Estimated by a model fitted to DFT

crystal  symmetry  system  functional  remark  result
silicon  -  Al_Si substitution next to Zn at a Si site  ML-HSE06  -  pair binding energy for a Fermi level at the valence band's top 1.16 eV
hafnon, HfSiO4  -  F_O substitution next to Zn on the Hf site  ML-predicted HSE06  -  neutral-state association energy 6.29 eV
wurtzite GaN  -  nearest-neighbor pair of Ca in place of one Ga atom and C at a N site  ML-predicted HSE06  shallow levels aren't counted  location of ε(+4/+2) above the valence band edge 0.62 eV
InGaAs2  P-4m2  Mn migration by the interstitial mechanism, ordered zinc-blende, charge +1  ML-r2SCAN  -  migration energy 0.45 eV
hexagonal La2O3  -  oxygen atom at an interstitial site beside a chromium atom at an interstitial site  ML-predicted HSE06  shallow levels aren't counted  -2/-3 level relative to the VBM 5.02 eV
Al2O3  R-3c  As atom at an interstitial site with charge +3, corundum  surrogate r2SCAN  -  rate-limiting migration barrier 3.05 eV
3C-SiC  F-43m  lithium substituting for carbon next to an O_i interstitial  ML-predicted HSE06  -  binding energy for all-neutral constituents 2.03 eV
wurtzite BeO  P63mc  single Re atom replacing Be directly beside substitutional Cd on the Be site  surrogate HSE06  shallow levels aren't counted  -3/-4 thermodynamic level below the CBM 0.14 eV
cubic ZnS  -  nearest-neighbor pair of In on the Zn site and Hf at a Zn site  surrogate HSE06  -  binding energy of the complex formed via Hf_Zn(+1) + In_Zn(+1) → Hf_Zn–In_Zn(+2) -0.27 eV
m-HfO2  -  P_Hf-V_O pair  ML-estimated HSE06  -  neutral binding energy 1.64 eV
AlN  P63mc  0 state of Hf atom at an interstitial site, wurtzite  ML-estimated r2SCAN  -  activation energy for migration 2.01 eV
m-ZrO2  -  Be_Zr-V_Zr complex  surrogate HSE06  -  complex binding energy, Be_Zr(-2) + v_Zr(-2) → Be_Zr–v_Zr(-4) 0.59 eV
zinc-blende GaAs  F-43m  nearest-neighbor pair of an extra, interstitial C atom and Cu at a Ga site  estimated HSE06  shallow levels aren't counted  transition level above valence band (0/-1) 0.78 eV
TiC  -  Sn on the C site paired with a C vacancy, rock-salt  surrogate r2SCAN  -  migration barrier 4.9 eV
crystalline InGaZnO4, with Ga and Zn ordered in rows  -  nearest-neighbor pair of Y in place of one Zn atom and substitutional Re on the Zn sublattice  ML-predicted HSE06  -  charge-conserving binding energy for Re_Zn(+1) + Y_Zn(+1) → Re_Zn–Y_Zn(+2) -0.14 eV
h-BN  -  Y on the B site next to a Zr atom occupying a B site  ML-predicted HSE06  shallow levels aren't counted  +1/0 level, VBM-referenced 3.6 eV
GaSb  F-43m  Hf migration by the vacancy mechanism, zinc-blende, on Ga's site, paired with a vacancy of Ga, charge -2  ML-HSE06  -  rate-limiting migration barrier 2.08 eV
α-quartz SiO2  -  complex of Fe substituting for Si and Sn at a Si site  estimated HSE06  -  binding energy (positive if they attract) (Fe_Si(-1) + Sn_Si(-1) → Fe_Si–Sn_Si(-2)) -0.75 eV
orthorhombic Si2N2O  -  Y on Si's site next to interstitial Cl  estimated HSE06  -  energy lowering upon pairing, Y_Si(0) + Cl_i(+1) → Y_Si–Cl_i(+1) 1.15 eV
Ga2O3  -  Cu_Ga with a neighbouring V_Ga with charge -4, β-phase  estimated HSE06  -  migration barrier 1.85 eV
antiferrodistortive SrTiO3  -  Sn substituting for Ti paired with substitutional Na on the Sr site at nearest-neighbour distance  ML-HSE06  -  binding energy (positive if they attract) (Na_Sr(-1) + Sn_Ti(0) + h⁺ → Na_Sr–Sn_Ti(0)) 0.05 eV
bixbyite Y2O3  -  Ga_Y-Sn_Y pair  ML-predicted HSE06  -  E_B (neutral) 0.37 eV
Sc2O3  Ia-3  interstitially diffusing Hf carrying total charge 0, bixbyite  ML-predicted r2SCAN  -  energy barrier for diffusion (excluding formation) 1.97 eV
cubic BAs  -  As_B-V_B complex  ML-estimated HSE06  shallow levels aren't counted  ε(+1/0) measured down from the conduction band edge 1.28 eV
c-In2O3  -  single C atom replacing O adjacent to Ta occupying one In site  surrogate HSE06  -  energy released by the reaction C_O(+6) + Ta_In(+2) → C_O–Ta_In(+8) -3.62 eV
β-Si3N4  -  Li on Si's site next to Zn on Si's site  ML-estimated HSE06  -  stabilization energy of the pair in Li_Si(-1) + Zn_Si(-1) → Li_Si–Zn_Si(-2) 0.33 eV
anatase TiO2  I41/amd  single N atom replacing O as a nearest neighbour of the Ta-on-Ti substitution  ML-HSE06  -  binding energy of the pair in charge state 0 0.05 eV
rhombohedral YOF  -  Ca_Y–V_Y pair, q = -4  ML-predicted HSE06  -  migration barrier 2.83 eV
Ge  Fd-3m  cobalt migration by the interstitial mechanism, diamond-cubic, charge +3  ML-estimated r2SCAN  -  kinetic barrier to long-range diffusion 0.72 eV
2H-WS2  P63/mmc  interstitial Cl next to interstitial vanadium (V, which isn't a vacancy)  ML-predicted HSE06  shallow levels aren't counted  (2+/+) double donor level above the valence band 0.31 eV
SiGe, ordered as zinc blende (the real alloy is random)  -  Pd on Ge's site next to interstitial H  surrogate HSE06  -  binding energy at E_F = the valence band's top 0.68 eV
Hf0.5Zr0.5O2 in hafnia's polar orthorhombic form, with Hf and Zr in alternate (001) planes  -  Ta_Hf-Ta_Hf complex  ML-predicted HSE06  shallow levels aren't counted  position of the -3/-4 level above the VBM 5.35 eV